Calculated results with some random noise added

Formula	Space group	Case	Theory	Binding energy (positive if they attract) (F_O(+1) + v_O(+1) → F_O–v_O(+2)) [eV]
monoclinic HfO2	P21/c	F on O's site next to a vacancy of O	approximate HSE06	-0.34